Rough figures, taken from calculations and perturbed at random

* α-Al2O3, In(i) [+1]: approximate HSE06 energy barrier for diffusion (excluding formation) (along [0 0 1]) 1.5 eV
* LiTaO3 in R3c, migration of interstitial Ca, rhombohedral, charge +2: approximate r2SCAN (remark: In r2SCAN the search met a form with two or more host atoms on other elements' sites, 3.2 eV under the path's top) diffusion barrier (in all three dimensions) 4.41 eV
* crystalline InGaZnO4, with Ga and Zn ordered in rows, Ta(i), q = +5: approximate r2SCAN (remark: The r2SCAN search in the smaller supercell gave a path whose top lies 0.4 eV above this path's highest saddle in that same cell; In r2SCAN a form with the displaced host atom further from the guest, or the host further rearranged, lies up to 1.2 eV below the lowest compact form) migration barrier (along [0 1 0]) 1.85 eV
* Si in Fd-3m, migration of interstitial hydrogen, diamond-cubic, charge -1: approximate r2SCAN diffusion barrier (in all three dimensions) 0.87 eV
* cubic BN, Pd in interstitial configuration in charge state +2, unpaired electrons: 2: approximate r2SCAN (remark: If the spin changes on the way, to 0 unpaired electrons, the barrier in r2SCAN could be as low as 2.29 eV; In HSE06 the form with 0 unpaired electrons is 0.10 eV lower, and its own barrier is 2.36 eV) long-range migration barrier (in all three dimensions) 2.18 eV
* La2O3 in P-3m1, Mn interstitial carrying total charge +3, hexagonal, unpaired electrons: 4: approximate HSE06 (remark: The lowest form's or the saddle's largest moves, in the smaller cell and then in HSE06, add up to over 0.8 Å, so HSE06's value is less sure) migration barrier (within the (0 0 1) plane) 1.45 eV
* hafnon, HfSiO4, interstitial W carrying total charge +6: approximate HSE06 migration enthalpy (along [0 0 1]) 1.03 eV
* GaP in F-43m, vacancy-assisted S on P sites (with V_P) [+2], zinc-blende: approximate HSE06 (remark: The guest and the vacancy have formal charges of one sign, so they may repel, and be kept together only by the definition) energy barrier for diffusion (excluding formation) (in all three dimensions) 2.66 eV
* In0.5Ga0.5As, with In and Ga in alternate (001) planes (the real alloy is mostly random), +1 state of N(As) diffusing via V(As): approximate r2SCAN long-range migration barrier (along [1 0 0]) 2.87 eV
* Si2N2O in Cmc21, interstitial W in the +2 charge state, orthorhombic, unpaired electrons: 2: approximate HSE06 (remark: If the spin changes on the way, to 4 unpaired electrons, the barrier in r2SCAN could be as low as 0.76 eV; If the spin changes on the way, to 4 unpaired electrons, the barrier in HSE06 could be as low as 0.77 eV) migration barrier (along [0 0 1]) 1.17 eV
* Ti, vacancy-assisted Re on Ti sites (with V_Ti), hcp: approximate r2SCAN migration barrier (within the (0 0 1) plane) 0.25 eV
* SiGe in F-43m, Zr migration by the interstitial mechanism, ordered zinc-blende, charge +1, unpaired electrons: 3: approximate r2SCAN (remark: If the spin changes on the way, to 1 unpaired electrons, the barrier in r2SCAN could be as low as 1.99 eV; If the spin changes on the way, to 1 unpaired electrons, the barrier in HSE06 could be as low as 2.05 eV) diffusion barrier (in all three dimensions) 2.15 eV
* LaAlO3 in R-3c, H interstitial with charge +1, rhombohedral: approximate r2SCAN rate-limiting migration barrier (in all three dimensions) 0.02 eV
* ZrO2 in P21/c, vacancy-mediated F_O (V_O partner), q = +3, monoclinic: approximate r2SCAN (remark: The guest and the vacancy have formal charges of one sign, so they may repel, and be kept together only by the definition) migration barrier (within the (1 0 0) plane) 1.24 eV
* CaF2, interstitially diffusing Au in the +1 charge state, fluorite-type: approximate r2SCAN migration barrier (in all three dimensions) 0.71 eV
* ZnSe in F-43m, vacancy-assisted Sc on Zn sites (with V_Zn) with charge -1, zinc-blende: approximate HSE06 energy barrier for diffusion (excluding formation) (in all three dimensions) 1.23 eV